| Crystal | Space group | Theory | Shear modulus G [GPa] |
|---|---|---|---|
| Rh2Cu5 | P63/mmc, hexagonal | ML-r2SCAN | 61 |
| Au2Ge | C2/m, monoclinic | ML-PBEsol | 22 |
| Na2SrMnV2O8 | P21/c | ML-r2SCAN+U | 36 |
| La2HfO4 | P21/c, monoclinic | ML-r2SCAN | 58 |